These calculated values have been blurred a little, so none is exact.

For reference, the approximate r2SCAN (VASP, relaxed) n-SBH change for substitutional Sb on Si site 1 (3 Ge and 1 Si neighbors) in layer 3 of the a-Ti0.33(Si,Ge)0.67/Si0.5Ge0.5 interface (sample 4) is -0.28 eV.
The approximate r2SCAN (Ansatz, unrelaxed, k points: 4) data give the n-SBH change for the arsenic dopant replacing silicon at site 4 of atomic plane 3 (coordinated by 4 Si) at the interface between silicon and amorphous Ti0.50Si0.50, sample 26 as about -0.26 eV.
Based on approximate r2SCAN (Ansatz, on VASP's structure, k points: 4), the n-SBH change for S for Si in plane 4 (site 1, with 1 Ge and 3 Si as neighbours) at a contact of amorphous Ti0.33(Si,Ge)0.67 on Si0.5Ge0.5, sample 4 is estimated at about -0.46 eV.
The n-SBH change obtained with approximate r2SCAN (VASP, relaxed) for the arsenic dopant replacing silicon at site 3 of atomic plane 2 (coordinated by 4 Si) at the interface between silicon and amorphous Ti0.33Si0.67, sample 4 is -0.6 eV.
At the approximate HSE06+SOC level, the n-SBH change for the tin dopant replacing silicon at site 1 of atomic plane 2 (coordinated by 4 Si) at the interface between silicon and amorphous Ti0.50Si0.50, sample 1 is 0.08 eV.
Using approximate r2SCAN (VASP, relaxed), we find that the n-SBH change for the arsenic dopant replacing silicon at site 1 of atomic plane 3 (coordinated by 4 Si) at the interface between silicon and amorphous Ti0.33Si0.67, sample 3 is -0.76 eV.
The entry for the C_Si defect at film site 3 of Si/a-Ti0.50Si0.50 interface sample 3 (coordination environment: 5 Ti, 2 Si) records the approximate r2SCAN (VASP, relaxed) n-SBH change as about 0.13 eV.
What does approximate r2SCAN (VASP, relaxed, k points: 4) give for the n-SBH change of Se for Si in the film (site 10, with 7 Ti and 2 Si as neighbours) at a contact of amorphous Ti0.50Si0.50 on Si, sample 21? about -0.01 eV.
Density functional theory with approximate HSE06+SOC (Ansatz) puts the n-SBH change for the amorphous Ti0.50(Si,Ge)0.50 contact to Si0.5Ge0.5 with Sb replacing Ge in the film (wide sample 3, site 17, neighbouring atoms 5 Ti, 1 Ge and 3 Si) at about 0.1 eV.
For the n-SBH change of the boron dopant replacing silicon at site 2 of atomic plane 3 (coordinated by 4 Si) at the interface between silicon and amorphous Ti0.33Si0.67, sample 3, approximate HSE06+SOC (Ansatz) yields 0.8 eV.
The approximate r2SCAN (VASP, relaxed, k points: 4) number for the n-SBH change of the phosphorus dopant replacing silicon at site 1 of atomic plane 3 (coordinated by 4 Si) at the interface between silicon and amorphous Ti0.33Si0.67, sample 3 is about -0.8 eV.
Property: n-SBH change; system: substitutional B on Si site 8 (7 Ti, 1 Ge and 1 Si neighbors) in the amorphous Ti0.50(Si,Ge)0.50 contact layer on Si0.5Ge0.5 (sample 17); approximate r2SCAN (VASP, relaxed) value: about 0.18 eV.
For the n-SBH change for Se for Si in plane 1 (site 3, with 4 Ti and 2 Si as neighbours) at a contact of amorphous Ti0.50Si0.50 on Si, sample 14, the approximate HSE06+SOC value is -0.05 eV.
The short answer is that the approximate HSE06+SOC n-SBH change for P replacing Si in the amorphous layer at the Ni0.50Si0.50/Si interface (site 4, 6-fold Ni coordination, sample 2) is -0.09 eV.
For the n-SBH change of the Sb_Si defect at film site 1 of Si/a-Ti0.50Si0.50 interface sample 4 (coordination environment: 1 Ti, 3 Si), approximate HSE06+SOC yields about 0.0 eV.
